Surrogate-model predictions for possibly hypothetical materials (not calculations)

Compound	Space group	System	Functional	Remark	Result
BaAg5In2	Immm, orthorhombic	-	ML-DFT-r2SCAN	-	predicted energy gap 0.0 eV
CaMoO4(001) with a Cd(0001) overlayer	-	-	ML-r²SCAN+rVV10	this method failed a lab check	ideal work of separation 0.4 J m-2
BaMgAsF	P4/nmm, tetragonal	silicon incorporated on the arsenic sublattice (Si_As)	ML-DD-RSH-CAM	further charges may be stable	(-1/0) CTL above the VBM 1.4 eV
amorphous SiO2/HfO2 with an oxide layer of 75% Ag and 25% P	-	-	ML-DFT-r2SCAN	a learned potential made the glass; this method failed a lab check; the HfO2 is largely crystalline	V_th shift -0.90 V
Ba0.5Pb0.5Ti0.75Ge0.25O3/BiGaO3 heterojunction, pseudomorphic on LaAl0.75Sc0.25O3(001)	-	-	an ML model of a dielectric-dependent hybrid + SOC	this method failed a lab check	ΔE_c (BiGaO3 relative to Ba0.5Pb0.5Ti0.75Ge0.25O3) 0.8 eV
SrFeSi2O6	P21/c	(112) surface, from the bulk band edges	ML-DFT-HSE06	-	ionization energy 5.6 eV
AgCsZnSnSe4	I-4	Zn on Cs's site, in the growth that favours it most	ML-r²SCAN+rVV10 with HSE06 band edges	further charges may be stable	E_form (E_F at midgap) 1.9 eV
a-ZrO2/NiTc interface	-	-	ML-DFT-r2SCAN	a learned potential made the glass	work per unit area to separate the interface without relaxation 2.3 J m-2
RbTaH2Cl8	P-1, triclinic	-	ML-DFT-HSE06	-	predicted energy gap 4.0 eV
HfNb2Mn	Immm, orthorhombic	neutral vacant niobium site (Va_Nb), Nb-rich growth conditions	ML-DFT-r2SCAN	-	formation energy E_f 2.7 eV
a-Ti0.5W0.5O1.22N0.52 gate dielectric on GaN	-	-	ML-r²SCAN with hybrid band edges	a learned potential made the glass; this method failed a lab check	ΔE_c (Ti0.5W0.5O1.22N0.52 relative to GaN) 0.3 eV
La3In4AsS12	R3, rhombohedral	antisite sulfur on the indium sublattice (S_In)	ML-r²SCAN+rVV10 with HSE06 band edges	further charges may be stable	(-1/0) CTL above the VBM 0.8 eV
Zn2SeS	I-42d	temperature: 300	ML-DFT-r2SCAN	-	average lattice thermal conductivity κ_L at 300 K without isotope scattering (Boltzmann transport equation, r2SCAN) 20 W/(m·K)
silver gallium germanium sulfide (AgGaGeS4)	I-4, tetragonal	iron incorporated on the gallium sublattice (Fe_Ga)	ML-r²SCAN with HSE06 band edges	further charges may be stable	(-1/0) CTL above the VBM 1.7 eV
AgSc4O8	I4/m	-	ML-DFT-PBEsol	-	compression modulus 154 GPa
LaC2IO6	C2/c, monoclinic	-	ML-DFT-r2SCAN	-	average lattice thermal conductivity κ_L at 300 K without isotope scattering (Boltzmann transport equation, r2SCAN) 2.0 W/(m·K)